1. rhombohedral Ba3Mg2 (R-3c): ML-r2SCAN meta-GGA interband imaginary permittivity ε″ at 5 eV 1.8
2. rhombohedral Sc2CuC (R-3m): ML-r2SCAN meta-GGA stiffness coefficient c12 59 GPa
3. La2Pd2Al (P4/mbm): ML-r2SCAN meta-GGA F_vib including zero-point energy at 100 K 11 meV per atom
4. tetragonal ZrNiRu2B (P4/mmm): ML-r2SCAN meta-GGA interband imaginary permittivity ε″ at 5 eV 12
5. FeVF5 (P42/mnm): ML-r²SCAN+U shifted to the HSE06 gap Abbe number 33
6. ScHfNiRh (F-43m): ML-r2SCAN meta-GGA interband imaginary permittivity ε″ at 1.5 eV 9
7. cubic TiZn4SbTeS4 (P213): ML-r2SCAN meta-GGA maximum longitudinal piezoelectric strain coefficient 2 pC/N
8. triclinic Pb3LaAs4O15N (P1): ML-r²SCAN+rVV10 crystal density 6.1 g/cm³
9. Mg3TaGa5NiPd4 (C2/m): ML-r2SCAN meta-GGA optical dielectric constant (imaginary part, 633 nm) 20
10. tetragonal Na2PtI2Cl4 (I4/mmm): ML-r²SCAN+rVV10 shifted to the HSE06 gap direct absorption onset at α = 10 μm⁻¹ 2.7 eV
11. monoclinic CaCeCl2F15 (C2/c): ML-r2SCAN meta-GGA spacing between the uppermost valence band and the next one of like spin 0.00 eV
12. rhombohedral CsBrF2 (R-3m): ML-r2SCAN meta-GGA m*h,∥c 8 m0
13. D03 Fe3Si(111) contact on rhombohedral LaAlO3(11-20): ML-r²SCAN+rVV10 with HSE06 band edges (remark: this method failed a lab check) p-type Schottky barrier height 4.0 eV
14. monoclinic NiAl11O20 (Cm): ML-HSE06 hybrid DFT electronic polarizability αe 32 Å³ per formula unit
15. C8H4N4S2Pb (C2221), (001) surface, from the bulk band edges: ML-r²SCAN+rVV10 EA 3.2 eV
16. monoclinic SrMo2O4(AsO4)2 (P21/c): ML-r2SCAN meta-GGA m*_DOS,h 9 m0
17. tetragonal BaSrTi2O6(100) [perovskite (110)]/tetragonal Si3Ge(110) [diamond structure (100)] stack: ML-r²SCAN+rVV10 minimum interfacial distance 1.7 Å
18. HoNbO3 (P21): ML-r²SCAN+U shifted to the HSE06 gap direct absorption onset at α = 10 μm⁻¹ 2.4 eV
19. CrRhIrIn (I-4m2): ML-r2SCAN meta-GGA crystal density 13 g/cm³
20. SrZr(BO3)2 (R-3c): ML-r2SCAN meta-GGA predicted lowest direct bandgap including spin-orbit interaction 5.3 eV
21. orthorhombic CsPrMgTe3 (Cmcm): ML-r²SCAN+rVV10 m*h,∥c 1.9 m0
22. monoclinic Hf2Ga2In (C2/m): ML-r2SCAN meta-GGA lowest free-carrier plasma energy 2.7 eV
23. tetragonal TmZr4Al2Ga3Cu2 (P4/mmm): ML-r2SCAN meta-GGA interband imaginary permittivity ε″ at 0.5 eV 48
24. orthorhombic La4AgPtO2 (Cmcm): ML-r2SCAN meta-GGA hydrostatic bulk modulus 78 GPa